Rough figures, taken from calculations and perturbed at random

{"compound": "α-quartz SiO2", "space_group": "P3221", "system": "single C atom replacing O and Ga on the Si sublattice side by side", "method": "approximate HSE06", "remark": "C_O–Ga_Si can rearrange into a lower defect", "complex binding energy for total charge -1 [eV]": 0.02}
{"compound": "beta-Ga2O3", "system": "complex of Zn substituting for Ga and a missing Ga atom", "method": "approximate HSE06", "remark": "Zn_Ga–v_Ga(-4) may not be converged; Zn_Ga–v_Ga can rearrange into a lower defect; v_Ga can rearrange into a lower defect", "binding energy (positive if they attract) (Zn_Ga(-1) + v_Ga(-3) → Zn_Ga–v_Ga(-4)) [eV]": -0.83}
{"compound": "TiN", "space_group": "Fm-3m", "system": "vacancy-mediated P_N (V_N partner), rock-salt", "method": "approximate r2SCAN", "migration barrier (in all three dimensions) [eV]": 3.79}
{"compound": "molybdenite (MoS2)", "space_group": "P63/mmc", "system": "H interstitial in the first coordination shell of a single H interstitial", "method": "approximate HSE06", "fixed-charge binding energy for H_i(0) + H_i(0) → H_i–H_i(0) [eV]": 2.15}